Learned estimates of DFT results for possibly hypothetical materials (not simulated directly).

Calculations on Tb on Ba's site in BaAl2Ge2O8 (C2/c) (in the growth that favours it most) with ML-r2SCAN with HSE06 band edges (remark: further charges may be stable) yield a formation energy with Fermi level in mid gap of 1.19 eV.

Calculations on Bi2O2Se(103) grown on NiF2(110), fit 4 with ML-r2SCAN+rVV10 with HSE06 band edges yield a valence offset (film less substrate) of 2.36 eV.